Formula	Space group	Case	Method	Remark	Result
Au2Fe6O	C2/m	(010) slab	ML-RPBE	-	E_ads of CO (RPBE) -1.2 eV
film of cubic YSb(100) on rhombohedral LaAlO3(11-20)	-	-	ML-r2SCAN+rVV10	this method failed a lab check	W_sep 1.0 J m-2
Si(001) with a Pd3Sn overlayer, with Te segregated at the interface	-	-	ML-r2SCAN with HSE06 band edges	this method failed a lab check	φ_Bn 0.4 eV
film of tetragonal Si3Ge(210) [diamond structure (310)] on cubic YbHg(110)	-	-	ML-r2SCAN+rVV10	this method failed a lab check	W_sep 2.1 J m-2
CaFS2Sc	P4/nmm	-	ML-hybrid DFT (HSE06)	-	optical dielectric constant 5.3
ZnB2O4 (zinc metaborate)	Fd-3m	(111) slab, from the bulk band edges	ML-DFT (r2SCAN)	-	ionization potential (IP) 5.6 eV
LaMgO6SbSr	Pc	-	ML-DFT (r2SCAN)	-	bulk elastic modulus 146 GPa
CdMn2S4Si	Pmn21	(010) slab, from the bulk band edges	ML-DFT (r2SCAN)	-	ionization potential (IP) 5.6 eV
melt-quenched amorphous B24.4Y9.6Al6O60	-	-	ML-DFT (r2SCAN)	a learned potential made the glass	static dielectric constant 8
Mg3Te4Zn	P-43m	-	ML-hybrid DFT (HSE06)	-	predicted bandgap 2.8 eV
film of cubic Nb3Sn(100) on orthorhombic Te2SO7(010)	-	-	ML-r2SCAN+rVV10	this method failed a lab check	W_sep 1.7 J m-2
Mo2S4Se2V	P3m1	-	ML-r2SCAN+rVV10	-	hole effective mass m_p* 1.3 m₀
In(101) on MgSiN2(010) (β-NaFeO2 structure)	-	-	ML-r2SCAN+rVV10	this method failed a lab check	W_sep 1.0 J m-2
K3O4Ta	Pmn21	-	ML-HSE06 with spin-orbit coupling where it matters, over all directions	-	effective mass of electrons 0.6 m₀
AsGa2HgP3Sn	Cm	-	ML-r2SCAN+rVV10	-	shear modulus of elasticity 40 GPa
C3FeN3Sr3	P63/m	-	ML-DFT (r2SCAN)	-	ε_∞ (r2SCAN) 6.6